The numbers that follow are not calculations or measurements: all are machine-learned estimates of what the specified method would give. Some random noise has been added.

Next is the dopant-decorated vacancy Si2Se2V in Ge, where ML-estimated DFT-HSE06 puts the total binding energy (fully separated minus clustered, neutral charge states throughout) at 4.09 eV.
In the ML-estimated DFT-HSE06 description of interstitial Nb next to interstitial W in HfO2 (Pca21), the binding energy of the complex (isolated defects minus complex) for neutral pair from neutral constituents is 1.4 eV.
Question: For an overlayer of Al₃Sc(111) on WSi₂(001) with 7.3 atoms/nm² of B at the buried interface (remark: this method has passed no lab check, and failed one on pairs that react), what is the impurity-modified work of separation in ML-estimated r2SCAN+rVV10? Answer: 3.1 J m-2.
We report the ML-estimated DFT-HSE06 association energy (positive if bound) for neutral pair from neutral constituents for a defect pair of a substitutional lanthanum impurity at the silicon site and sulfur in an interstitial position (La(Si)–S(i)) in zincblende Si0.5Ge0.5 (F-43m, ordered alloy) as 1.8 eV.
Note that the ML-estimated DFT-r2SCAN dopant segregation energy (best interface site relative to the semiconductor interior, negative if the interface is preferred) for substitutional Zn placed at the HfSi (FeB type)-on-Ge(110) interface (remark: an idealized interface) is about -0.8 eV.
For the Hf_i defect at the interface of SiGe(110) with an overlayer of Ni₃B (remark: an idealized interface), ML-estimated DFT-r2SCAN gives the interfacial segregation energy (energy at the preferred interface site, taking the semiconductor interior as zero) as about -3.01 eV.
Turning to an interface holding 7.0 atoms/nm² of Mn between Na(110) and SrF₂(111) (remark: this method failed a lab check: a work of adhesion's change between two substrates), the ML-estimated r2SCAN+rVV10 relaxed work of separation amounts to 0.3 J m-2.
According to ML-estimated r2SCAN+rVV10, the work of separation (relaxed, with the impurity staying on whichever surface gives the lower energy) for Sr-ended SrHfO₃(101) covered first with F at 10.5 atoms per nm² and then with Ce(111) (remark: this method failed a lab check: a work of adhesion's change between two substrates) equals 1.2 J m-2.
We report the ML-estimated DFT-r2SCAN dopant segregation energy (best interface site relative to the semiconductor interior, negative if the interface is preferred) for Sn occupying one Si site sitting between the RhBi film and the Si(001) surface (remark: an idealized interface) as 0.1 eV.
The table lists the ML-estimated DFT-r2SCAN dopant segregation energy (best interface site relative to the semiconductor interior, negative if the interface is preferred) for O at an interstitial site at the junction of PdSi and Ge(111) (remark: an idealized interface) as about -0.8 eV.
The ML-estimated DFT-HSE06 prediction for the binding energy of the complex for neutral defects (> 0 is attractive) of Ca on Ge's site next to Cu on Ge's site in diamond-cubic Ge (Fd-3m) is 1.80 eV.
The predicted binding energy (positive if they attract) (between neutral defects) for Co on W's site next to O on S's site in 2H-WS2 (P63/mmc), using ML-estimated DFT-HSE06, is about 0.5 eV.
For reference, the ML-estimated DFT-r2SCAN impurity-modified work of separation for an interface holding 11.3 B atoms per square nanometre between Cu(111) and baddeleyite-structured ZrO₂(1̄11) (remark: not checked against measurements) is about 0.9 J m-2.
The predicted binding energy (neutral defects, positive = bound) for tungsten in an interstitial position adjacent to a lanthanum atom occupying a hafnium lattice site in hafnon (HfSiO4), using ML-estimated DFT-HSE06, is 5.8 eV.
At the ML-estimated DFT-r2SCAN level, the relaxed work of separation (cost per unit area of detaching the film, with the impurity on the more favourable face) for NaCl(001) covered first with 8.9 atoms of F per square nanometre and then with Sb(0001) (remark: not checked against measurements) is 0.18 J m-2.
For copper at the silicon position neighboring selenium at the silicon position in zinc blende GeSi (atomically ordered alloy), the ML-estimated DFT-HSE06 pair binding energy (positive if bound) for neutral pair from neutral constituents is 1.36 eV.
As for In occupying one Ge site at the interface of Lu₃Si₅ on Ge(110) (remark: an idealized interface), the interfacial segregation energy (energy at the preferred interface site, taking the semiconductor interior as zero) with ML-estimated DFT-r2SCAN comes out at -0.53 eV.
